* amorphous Mo79Al21 oxynitride with 62% N: ML-r2SCAN with HSE06's shift (remark: a learned potential made the glass; this method failed a lab check) predicted optical band gap (Tauc) 2.83 eV